Machine-learning estimates for real and hypothetical materials:

Pd(111)/ZrSi₂(001) interface; ML-r2SCAN+rVV10 (remark: this method failed a lab check); interface separation energy: 4.4 J/m²